Estimated by a model fitted to DFT

Crystal	Space group	System	Theory	Remark	Result
4H-silicon carbide	-	H–vacancy pair moving on the Si sublattice, singly positive	ML-estimated r2SCAN	-	migration barrier 3.89 eV
α-quartz germanium oxide	-	migration of the B interstitial, net charge 0	ML-r2SCAN	-	migration barrier 1.77 eV
ordered Hf₀.₅Zr₀.₅O₂	Pc	Sc–Li defect pair (Sc_Hf–Li_Hf), alloy in an ordered configuration	surrogate HSE06	shallow levels aren't counted	transition level above valence band (-1/-2) 1.44 eV
Ta	Im-3m	B migration by the vacancy mechanism, bcc, on Ta's site, paired with a vacancy of Ta	ML-estimated r2SCAN	-	migration barrier 1.23 eV
rutile SnO2	P42/mnm	F on O's site next to interstitial vanadium (V, which isn't a vacancy)	estimated HSE06	-	binding energy (positive if they attract) (F_O(+1) + vanadium_i(0) → F_O–vanadium_i(+1)) 0.2 eV
wurtzite aluminum nitride	-	migration of the vanadium interstitial, singly positive	surrogate HSE06	-	migration barrier 2.4 eV
beta-gallia	C2/m	F–S defect pair (Fᵢ–S_O)	estimated HSE06	shallow levels aren't counted	transition level above valence band (+4/+3) 0.64 eV
zinc-blende Si₀.₅Ge₀.₅	F4̄3m	Bi–B defect pair (Bi_Si–B_Ge), alloy in an ordered configuration	ML-HSE06	-	binding energy (positive if they attract) (between neutral defects) 1.69 eV
diamond cubic silicon	Fd3̄m	K–Cu defect pair (Kᵢ–Cuᵢ)	estimated HSE06	-	binding energy (positive if they attract) (Fermi level at the valence band's top) -0.2 eV
zinc-blende gallium(III) arsenide	F4̄3m	P–O defect pair (P_As–O_As)	estimated HSE06	-	binding energy (positive if they attract) (between neutral defects) 0.12 eV
bixbyite indium sesquioxide	Ia3̄	Sc–C defect pair (Sc_In–C_O)	ML-estimated HSE06	-	binding energy (positive if they attract) (between neutral defects) 0.21 eV
HfO2	Pca21	I on O's site next to a vacancy of Hf	ML-HSE06	-	binding energy (positive if they attract) (Fermi level at the host's own trapped hole's level) 5.23 eV
diamond-cubic germanium	-	P–Li defect pair (P_Ge–Li_Ge)	ML-HSE06	-	binding energy (positive if they attract) (between neutral defects) 1.77 eV
quartz (silicon dioxide)	P3₂21	vacancy–Na defect pair (V_O–Na_Si)	estimated HSE06	-	binding energy (positive if they attract) (Na_Si(-2) + v_O(0) → Na_Si–v_O(-2)) 3.16 eV
bixbyite scandium(III) oxide	-	Na–Si defect pair (Naᵢ–Si_O)	surrogate HSE06	-	binding energy (positive if they attract) (Si_O(-1) + Na_i(+1) → Si_O–Na_i(0)) 0.64 eV
wurtzite gallium(III) nitride	-	Ni–vacancy defect pair (Niᵢ–V_Ga)	ML-estimated HSE06	-	binding energy (positive if they attract) (between neutral defects) 3.96 eV
rutile (titania)	-	Zr–Al defect pair (Zr_Ti–Al_Ti)	ML-estimated HSE06	-	binding energy (positive if they attract) (Al_Ti(-1) + Zr_Ti(0) → Al_Ti–Zr_Ti(-1)) -0.05 eV
Si3N4	P63/m	Zn migration by the interstitial mechanism, β-phase, charge +2	ML-estimated r2SCAN	-	migration barrier 0.04 eV
theta-aluminium oxide	-	vacancy–As defect pair (V_O–As_O)	estimated HSE06	shallow levels aren't counted	transition level above valence band (+4/+3) 0.29 eV
CuAu-I ordered In₀.₅Ga₀.₅As	P4̄m2	P–P defect pair (P_In–P_Ga), alloy in an ordered configuration	ML-predicted HSE06	shallow levels aren't counted	transition level above valence band (+2/0) 0.61 eV
zinc-blende gallium antimonide	-	Sb–Al defect pair (Sbᵢ–Al_Ga)	ML-estimated HSE06	-	binding energy (positive if they attract) (between neutral defects) 0.23 eV
2H-WSe2	P63/mmc	C on W's site next to Si on Se's site	estimated HSE06	-	binding energy (positive if they attract) (C_W(0) + Si_Se(0) → C_W–Si_Se(0)) 1.04 eV
ZnSe	F-43m	Ge migration by the vacancy mechanism, zinc-blende, on Zn's site, paired with a vacancy of Zn, charge 0	estimated r2SCAN	-	migration barrier 1.72 eV
cubic gallium(III) phosphide	-	Si–Fe defect pair (Si_Ga–Fe_Ga)	estimated HSE06	-	binding energy (positive if they attract) (between neutral defects) 1.83 eV